According to ML-DFT-r2SCAN, orthorhombic GdBiF6 in Amm2, orthorhombic has a ΔE to next CB (same spin) of 0.1 eV.
According to ML-r2SCAN+U, K2Nb2Ni5Sn3O18 in P-1 has a ΔE to next CB (same spin) of 0.1 eV.
According to ML-r2SCAN+rVV10, cubic Cs2RuI6 in Fm-3m, cubic has a ΔE to next CB (same spin) of 0.0 eV.
At the ML-r2SCAN+U level, Ni2CoO2(GdO3) in Pbam shows a ΔE to next CB (same spin) of 0.0 eV.
At the ML-r2SCAN+U level, orthorhombic BaPr2CuO5 in Immm, orthorhombic shows a ΔE to next CB (same spin) of 1.4 eV.
At the ML-r2SCAN+U level, monoclinic Na3CeBr6 in C2, monoclinic shows a ΔE to next CB (same spin) of 0.0 eV.
At the ML-DFT-r2SCAN level, tetragonal CsOsF8 in P4/nmm, tetragonal shows a ΔE to next CB (same spin) of 0.0 eV.
At the ML-r2SCAN+U level, rhombohedral Dy4HfMo3O14 in R-3, rhombohedral shows a ΔE to next CB (same spin) of 0.5 eV.
At the ML-r2SCAN+rVV10 level, tetragonal Gd2O2IH in P4mm, tetragonal shows a ΔE to next CB (same spin) of 0.0 eV.
At the ML-r2SCAN+rVV10 level, triclinic Si10H12Cl4CoN2 in P-1, triclinic shows a ΔE to next CB (same spin) of 0.3 eV.
At the ML-DFT-r2SCAN level, LiMgU2O8 in I-4 shows a ΔE to next CB (same spin) of 0.3 eV.
At the ML-DFT-r2SCAN level, K3Ca2PuO6 in C2/m shows a ΔE to next CB (same spin) of 0.0 eV.
According to ML-DFT-r2SCAN, K4MnPu3O12 in Im-3m has a ΔE to next CB (same spin) of 0.0 eV.
According to ML-DFT-r2SCAN, rhombohedral Rb3Na2PuO6 in R-3m, rhombohedral has a ΔE to next CB (same spin) of 0.0 eV.
At the ML-r2SCAN+U+rVV10 level, monoclinic Tl3CrBr6 in P2_1/c, monoclinic shows a ΔE to next CB (same spin) of 0.0 eV.
According to ML-r2SCAN+U, triclinic Ni(HF2)3 in P-1, triclinic has a ΔE to next CB (same spin) of 2.1 eV.